This document contains no calculations or measurements, only machine-learned estimates of what each named method would give. Some random noise has been added.

The value we adopt for the ML-predicted HSE06 neutral-pair binding energy (positive when the pair is more stable than its separate neutral parts) of the 1NN complex of the Sb_Sc substitutional defect with the V_Sc defect in bixbyite Sc2O3 is 6.21 eV.
For the relaxed film-substrate work of separation of an interface holding an amount of S equivalent to 0.69 ML between CoAl(110) and B-ended aluminium diboride-type ScB2(0001) (remark: this method has passed no lab check, and failed one on pairs that react), ML-predicted r2SCAN+rVV10 yields about 1.5 J/m2.
According to ML-predicted r2SCAN, the minimum segregation energy (interface minus semiconductor interior, at the most favourable site) for the ErPt3/SiGe(001) heterointerface hosting the Nb_i defect (remark: an idealized interface) equals about -2.2 eV.
Based on ML-predicted HSE06, the defect-pair binding energy for the Co_i defect as a nearest neighbour of the Zn interstitial in bulk 2H-MoS2 (remark: all defects neutral) is estimated at about 1.32 eV.
The ML-predicted r2SCAN result for the separation energy per unit area (after relaxation, impurity kept on the side that minimizes the energy) of a film of Ag(001) on MgF2(100) (rutile structure) with Zr at an areal density of 11.9 nm^-2 at the interface (remark: not checked against measurements) is 1.0 J/m².
Method: ML-predicted r2SCAN; property: bulk-to-interface transfer energy (dopant energy at the best interface site minus that in the semiconductor); structure: the Y3Si5/SiGe(110) interface with an extra vanadium atom between lattice sites (remark: an idealized interface); value: -1.6 eV.
Within ML-predicted HSE06, the binding energy for Re on the Zn sublattice immediately neighbouring the Si_O substitutional defect in InGaZnO4 (P2/m) (remark: all defects neutral) comes to 2.43 eV.
The table lists the ML-predicted HSE06 neutral-interstitial binding energy for an extra F atom between lattice sites added to the P2V cluster in germanium as about 1.7 eV.
